amorphous La67Zr29W4 oxide
functional: ML-r2SCAN+rVV10
remark: a learned potential made the glass
density ρ: 6.1 g/cm3

amorphous lanthanum titanium germanium oxide (La0.65Ti0.3Ge0.05O1.675)
functional: ML-r2SCAN+rVV10
remark: a learned potential made the glass
density ρ: 5.6 g/cm3

Ni-Y-Bi glass (32 at.% Y and 6 at.% Bi, balance Ni)
functional: ML-r2SCAN
remark: a learned potential made the glass
density ρ: 7.3 g/cm3

amorphous Ni-Si-Ta (44 at.% Si and 5 at.% Ta, balance Ni)
functional: ML-r2SCAN
remark: a learned potential made the glass
density ρ: 7.2 g/cm3